{"compound": "amorphous As–Te–Se (14 at.% As, 14 at.% Te and 72 at.% Se)", "method": "an ML model of a learned potential", "mass density (ρ) [g/cc]": 4.45}
{"compound": "amorphous Si60Sc23Ta8Ti9 oxynitride with 37% N", "method": "an ML model of a learned potential", "mass density (ρ) [g/cc]": 3.52}
{"compound": "amorphous Ta37Si35Y28 oxide", "method": "an ML model of a learned potential", "mass density (ρ) [g/cc]": 5.17}
{"compound": "amorphous Ge33Si24Se26Te17", "method": "an ML model of a learned potential", "mass density (ρ) [g/cc]": 4.27}
{"compound": "amorphous aluminum silicon oxynitride (Al0.58Si0.42O1.397N0.209)", "method": "an ML model of a learned potential", "mass density (ρ) [g/cc]": 2.70}
{"compound": "amorphous Si63Y30Ti7 oxynitride with 12% N", "method": "an ML model of a learned potential", "mass density (ρ) [g/cc]": 3.35}
{"compound": "amorphous Zn94La6 oxide", "method": "an ML model of a learned potential", "mass density (ρ) [g/cc]": 4.39}
{"compound": "amorphous Ga–Ge–Sb–Te (35 at.% Ga, 23 at.% Ge, 3 at.% Sb and 39 at.% Te)", "method": "an ML model of a learned potential", "mass density (ρ) [g/cc]": 5.13}
{"compound": "amorphous silicon aluminum oxynitride (Si0.51Al0.49O1.191N0.376)", "method": "an ML model of a learned potential", "mass density (ρ) [g/cc]": 2.72}
{"compound": "amorphous Ge–Si–As–S (5 at.% Ge, 5 at.% Si, 23 at.% As and 67 at.% S)", "method": "an ML model of a learned potential", "mass density (ρ) [g/cc]": 2.52}
{"compound": "amorphous Mg0.42Al0.34Si0.24Ox", "method": "an ML model of a learned potential", "mass density (ρ) [g/cc]": 2.75}
{"compound": "amorphous B0.6Ti0.3Y0.1O1.33N0.22", "method": "an ML model of a learned potential", "mass density (ρ) [g/cc]": 3.33}
{"compound": "amorphous Sc0.38Si0.31Y0.24Ti0.07Ox", "method": "an ML model of a learned potential", "mass density (ρ) [g/cc]": 3.73}
{"compound": "amorphous SiAlTaOx (Si:Al:Ta = 89:8:3)", "method": "an ML model of a learned potential", "mass density (ρ) [g/cc]": 2.35}
{"compound": "amorphous As–Sb–Te–S (9 at.% As, 19 at.% Sb, 64 at.% Te and 8 at.% S)", "method": "an ML model of a learned potential", "mass density (ρ) [g/cc]": 5.70}
{"compound": "amorphous La50Mg34Al12Sr4 oxide", "method": "an ML model of a learned potential", "mass density (ρ) [g/cc]": 4.95}
{"compound": "amorphous Ge68Ta32 oxide", "method": "an ML model of a learned potential", "mass density (ρ) [g/cc]": 4.44}
{"compound": "amorphous Ge–As–Sb–Te–Se (37 at.% Ge, 16 at.% As, 7 at.% Sb, 34 at.% Te and 6 at.% Se)", "method": "an ML model of a learned potential", "mass density (ρ) [g/cc]": 5.27}
{"compound": "amorphous SiYOx (Si:Y = 82:18)", "method": "an ML model of a learned potential", "mass density (ρ) [g/cc]": 2.68}
{"compound": "amorphous Ge–S (12 at.% Ge and 88 at.% S)", "method": "an ML model of a learned potential", "mass density (ρ) [g/cc]": 2.15}
{"compound": "amorphous As94Ti6 oxide", "method": "an ML model of a learned potential", "mass density (ρ) [g/cc]": 3.55}
{"compound": "amorphous Pt96La4 oxynitride with 20% N", "method": "an ML model of a learned potential", "mass density (ρ) [g/cc]": 5.03}
{"compound": "amorphous Ge–Te–Se (30 at.% Ge, 57 at.% Te and 13 at.% Se)", "method": "an ML model of a learned potential", "mass density (ρ) [g/cc]": 5.09}
{"compound": "amorphous Al54Si23Y23 oxide", "method": "an ML model of a learned potential", "mass density (ρ) [g/cc]": 3.34}
{"compound": "amorphous Ge–Si–Te–S (25 at.% Ge, 29 at.% Si, 38 at.% Te and 8 at.% S)", "method": "an ML model of a learned potential", "mass density (ρ) [g/cc]": 4.27}
{"compound": "amorphous Si0.47Ti0.32Mg0.21Ox", "method": "an ML model of a learned potential", "mass density (ρ) [g/cc]": 2.92}
{"compound": "amorphous SiYTaOx (Si:Y:Ta = 81:11:8)", "method": "an ML model of a learned potential", "mass density (ρ) [g/cc]": 2.88}
{"compound": "amorphous Si57Sr23Ti12Ta8 oxide", "method": "an ML model of a learned potential", "mass density (ρ) [g/cc]": 3.41}
{"compound": "amorphous silicon lanthanum tantalum oxynitride (Si0.45La0.3Ta0.25O1.364N0.407)", "method": "an ML model of a learned potential", "mass density (ρ) [g/cc]": 5.37}
{"compound": "amorphous Rh–Ge–Si (55 at.% Rh, 7 at.% Ge and 38 at.% Si)", "method": "an ML model of a learned potential", "mass density (ρ) [g/cc]": 4.41}
{"compound": "amorphous Ga–As–Sb–Te–S (6 at.% Ga, 54 at.% As, 10 at.% Sb, 6 at.% Te and 24 at.% S)", "method": "an ML model of a learned potential", "mass density (ρ) [g/cc]": 4.42}
{"compound": "amorphous Al52Si48 oxynitride with 40% N", "method": "an ML model of a learned potential", "mass density (ρ) [g/cc]": 2.84}